Surrogate-model predictions for materials that may not exist.

* K₂LiAlAs₂ in I4₁/amd: ML-HSE predicted band gap 2.1 eV